compound & symmetry & case & theory & remark & result \\
\hline
ZnS2O5 & C2/c & (10-1) surface, from the bulk band edges & ML-DFT-r2SCAN & - & ionization energy 7.0 eV \\
In0.375Ga0.625As/In0.3125Ga0.6875P on GaP(001) & - & - & ML-HSE06 + spin-orbit coupling & this method failed a lab check & conduction band offset (In$_{0.3125}$Ga$_{0.6875}$P relative to In$_{0.375}$Ga$_{0.625}$As) 0.4 eV \\
W$_{2}$Gd$_{2}$O$_{9}$ & P$\bar{1}$ & neutral O vacancy (VO), μ_O at the O-rich limit & ML-DFT-r2SCAN & - & E$_{form}$ 4.9 eV \\
C$_{24}$H$_{24}$I$_{6}$N$_{12}$O$_{2}$ & P$\bar{1}$ & - & ML-DFT-HSE06 & - & predicted electronic band gap 2.0 eV \\
C$_{11}$H$_{11}$GeOS$_{2}$ & P$\bar{1}$ & - & ML-r2SCAN+rVV10 & - & m$_{h}$* 5 m_0 \\
HfCu$_{3}$O$_{5}$ & C2/m & - & ML-DFT-r2SCAN & - & heat of formation -1.6 eV per atom \\
Sn$_{5}$Ni$_{4}$Ca & Cmmm & - & ML-DFT-r2SCAN & - & plasma energy 4.3 eV \\
FeLaN$_{2}$ & I$\bar{4}$2d & - & ML-DFT-r2SCAN & - & rigidity modulus 45 GPa \\
amorphous In69Si20Sn11 oxide & - & - & ML-r2SCAN+rVV10 & a learned potential made the glass & energy of formation -2.0 eV per atom \\
a-Zr–Al–Te–O–N (27.8 at.% Zr, 6.5 at.% Al, 3.8 at.% Te, 39.6 at.% O and 22.3 at.% N) & - & - & ML-r2SCAN+rVV10 & a learned potential made the glass & ρ 5.3 g cm⁻³ \\
Li3AlCd6In2S12 & P-1 & - & ML-DFT-r2SCAN & - & average linear thermal expansivity at T = 300 K 7 10⁻⁶/K \\
Al$_{4}$Ga$_{2}$CoSr & P4/mmm & - & ML-DFT-r2SCAN & - & ħω_p (r²SCAN) 4.7 eV \\
PtRhScMg & F$\bar{4}$3m & - & ML-DFT-r2SCAN & - & heat of formation -1.0 eV per atom \\
Cu2HgPbS4 & I-42m & Cu and Hg on each other's sites, charge: 0 & ML-DFT-r2SCAN & - & antisite pair formation energy (nearby sites) 0.1 eV \\
β-Al1.25In0.25Ga0.5O3/β-Al1.5In0.5O3 on β-Al0.5In0.5GaO3(−201) & - & - & an ML model of a dielectric-dependent hybrid + spin-orbit coupling & this method failed a lab check & conduction band offset (β-Al$_{1.5}$In$_{0.5}$O$_{3}$ relative to β-Al$_{1.25}$In$_{0.25}$Ga$_{0.5}$O$_{3}$) 0.3 eV \\
bilayer InI3 & - & - & ML-r2SCAN+rVV10 & this method failed a lab check & separation energy per unit area 0.19 J/m² \\
NbMg$_{2}$YN$_{4}$ & P3$_{1}$21 & temperature: 300 & ML-DFT-r2SCAN & - & average lattice thermal conductivity κ$_{L}$ at 300 K without isotope scattering (Boltzmann transport equation, r2SCAN) 4 W/m·K \\
PbSr28Ca2ZnO32 & I4/mmm & - & ML-r2SCANh & - & predicted electronic band gap 3.6 eV \\
Nb$_{3}$Co gate electrode on amorphous SiO$_{2}$ & - & - & ML-DFT-r2SCAN & a learned potential made the glass; this method failed a lab check & effective work function (EWF) 3.9 eV \\
ZrCu$_{4}$Te$_{4}$ & P$\bar{4}$3m & - & ML-r2SCAN and r2SCAN+rVV10 & - & high-frequency dielectric constant 10 \\
Y3Sc on amorphous Al2O3 & - & - & ML-DFT-r2SCAN & a learned potential made the glass; this method failed a lab check & effective work function (EWF) 3.4 eV \\
AuPd$_{4}$Hf$_{9}$ & P4/mmm & - & ML-DFT-r2SCAN & - & rigidity modulus 55 GPa \\
interface of Zn$_{x}$Cd$_{1-x}$Te (x = 0.0625) with Cd$_{0.3125}$Mg$_{0.6875}$S$_{0.1875}$Te$_{0.8125}$ (substrate: InSb(110)) & - & - & ML-HSE06 + spin-orbit coupling & this method failed a lab check & conduction band offset (Cd$_{0.3125}$Mg$_{0.6875}$S$_{0.1875}$Te$_{0.8125}$ relative to Zn$_{0.0625}$Cd$_{0.9375}$Te) 0.2 eV \\
Sr$_{7}$Mn$_{6}$O$_{20}$ & Amm2 & - & ML-DFT-HSE06 & - & high-frequency dielectric constant 5.0 \\
TaZr gate electrode on amorphous ZrO$_{2}$, with 4.5 interfacial O atoms per nm² & - & - & ML-DFT-r2SCAN & a learned potential made the glass & unrelaxed W$_{sep}$ 3.7 J/m² \\
scheelite-type VDyO$_{4}$ & - & Dy vacancy (Vac$_\text{Dy}$) diffusion, ion charge: 3, path: the easiest & ML-r2SCAN on a learned potential's paths & - & E$_{mig}$ 3.0 eV \\
MgSe(100)/KNbO$_{3}$(010) heterointerface & - & - & ML-r2SCAN+rVV10 with HSE06 band edges & - & valence band offset (MgSe relative to KNbO$_{3}$) 2.7 eV \\
V$_{2}$TaSe$_{2}$S$_{4}$ & P3m1 & - & ML-r2SCAN+rVV10 & - & heat of formation -1.0 eV per atom \\
RhNi$_{2}$Al$_{2}$Zn$_{3}$Zr$_{4}$ & R32 & - & ML-DFT-r2SCAN & - & K$_{0}$ 138 GPa \\
monolayer GaSe on TiSe2 & - & - & ML-r2SCAN+rVV10 & - & unrelaxed work of adhesion 0.2 J/m² \\
amorphous Te64Co27Ta9 & - & - & ML-DFT-r2SCAN & a learned potential made the glass & energy of formation -0.1 eV per atom \\
Mn$_{2}$Sr$_{2}$O$_{5}$ & Ima2 & - & ML-r2SCAN+U & - & predicted electronic band gap 0.5 eV \\